Surrogate-model predictions

When Fm-3m TmN(100) deposited on R-3m RbLaO2(10-14) is calculated with ML-predicted r2SCAN+rVV10, the work of separation is 0.68 J/m².
When Cd(0001) in contact with YVO4(110) is calculated with ML-predicted r2SCAN+rVV10 (remark: this method failed a lab check: a work of adhesion's change between two substrates), the work of separation is 0.47 J/m².
We ran ML-predicted r2SCAN+rVV10 on R-3m NaTlO2(10-14) deposited on I4/mcm BaTe2(112) and found that its work of separation is 0.69 J/m².
We ran ML-predicted r2SCAN+rVV10 on Pm-3m Ti3AlN(110) deposited on Im-3 IrAs3(110) (remark: this method failed a lab check: work of separation) and found that its work of separation is 4.45 J/m².
When Fm-3m PbS(100) on Fd-3m ZnFe2O4(100) is calculated with ML-predicted r2SCAN+rVV10, the work of separation is 1.2 J/m².
We ran ML-predicted r2SCAN+rVV10 on Im-3m W(100) deposited on P42/mnm MgSb2O6(001) (remark: this method failed a lab check: work of separation) and found that its work of separation is 5 J/m².
We ran ML-predicted r2SCAN+rVV10 on Fm-3m LaS(100) deposited on Pm-3m SrHg(110) and found that its work of separation is 0.82 J/m².
When Pm-3m NdCd(110) on Fm-3m Pt(111) is calculated with ML-predicted r2SCAN+rVV10, the work of separation is 4.09 J/m².
When I-42d CuGaS2(103) deposited on C2/c Y2MoO6(110) is calculated with ML-predicted r2SCAN+rVV10, the work of separation is 1.02 J/m².
We ran ML-predicted r2SCAN+rVV10 on P21/c Ca3WO6(001) deposited on Ibam SiSe2(110) and found that its work of separation is 0.37 J/m².
We ran ML-predicted r2SCAN+rVV10 on P-3m1 Ag2F(01-11) deposited on I-42d CuInSe2(101) (remark: this method failed a lab check: work of separation) and found that its work of separation is 1.12 J/m².
We ran ML-predicted r2SCAN+rVV10 on Pmmn Cu3Al(001) deposited on P-62m CaAgP(10-10) (remark: this method failed a lab check: work of separation) and found that its work of separation is 2.14 J/m².
We ran ML-predicted r2SCAN+rVV10 on P4/mcc TaTe4(110) on P63/mmc Re(0001) and found that its work of separation is 1.74 J/m².
When Pm-3m LaPb3(111) on Fm-3m K2PtCl6(111) is calculated with ML-predicted r2SCAN+rVV10 (remark: this method failed a lab check: work of separation), the work of separation is 0.78 J/m².
We ran ML-predicted r2SCAN+rVV10 on Pb(001) in contact with PdSi(011) (remark: this method has passed no lab check, and failed one on pairs that react) and found that its work of separation is 1.35 J/m².
We ran ML-predicted r2SCAN+rVV10 on I4/mcm Mo5Si3(100) on P6222 TaGe2(10-10) and found that its work of separation is 4 J/m².